| compound | space group | theory | C44 [GPa] |
|---|---|---|---|
| LaMgAuTe2 | I-4m2 | ML-DFT (r2SCAN) | 7.0 |
| K8Na3Hf3Fe2Cu3Te15 | P3 | ML-DFT (r2SCAN) | 11.6 |
| C10H9BrINO2 | P21 | ML-r2SCAN+rVV10 | 5.9 |
| RbMnAs | P4/nmm | ML-r2SCAN+rVV10 | 13.8 |